Surrogate-model predictions

With surrogate r²SCAN+rVV10, we obtain for ZrMo₂O₈(001) covered by Co₂FeSi(110) (remark: this method failed a lab check: work of separation) a work of separation W_sep of 1.72 J/m2. With surrogate r²SCAN+rVV10, we obtain for TaN(101̄1) (P6̄2m) covered by LuS(100) a work of separation W_sep of 2.25 J/m2. Calculations on I4/mcm Co2B(211) on Im-3m Mo(110) with surrogate r²SCAN+rVV10 yield a work of separation W_sep of 5.18 J/m2. Calculations on ZrTe₂(0001) covered by Ti₅Si₄(100) with surrogate r²SCAN+rVV10 yield a work of separation W_sep of 1.43 J/m2. Calculations on In(101) on Nb2C(0001) (anti-CdI2 structure) with surrogate r²SCAN+rVV10 (remark: this method has passed no lab check, and failed one on pairs that react) yield a work of separation W_sep of 3.27 J/m2. Calculations on Sb₂S₃(100) covered by SrMg₂As₂(0001) with surrogate r²SCAN+rVV10 yield a work of separation W_sep of 0.42 J/m2. With surrogate r²SCAN+rVV10, we obtain for TlI(010) covered by AgScSe₂(101̄2) a work of separation W_sep of 0.42 J/m2. With surrogate r²SCAN+rVV10, we obtain for LaCd(100) covered by CrO₂(100) a work of separation W_sep of 3.99 J/m2. Calculations on Cu₃TaSe₄(100) covered by IrP₃(100) with surrogate r²SCAN+rVV10 yield a work of separation W_sep of 0.72 J/m2. Calculations on AlTaO₄(010) covered by ZnWO₄(010) with surrogate r²SCAN+rVV10 yield a work of separation W_sep of 1.6 J/m2. Calculations on PdGe(101) covered by Mg(0001) with surrogate r²SCAN+rVV10 yield a work of separation W_sep of 2.11 J/m2. With surrogate r²SCAN+rVV10, we obtain for Cmce Ga(100) on I-42d SiO2(110) (remark: this method failed a lab check: work of separation) a work of separation W_sep of 1.1 J/m2.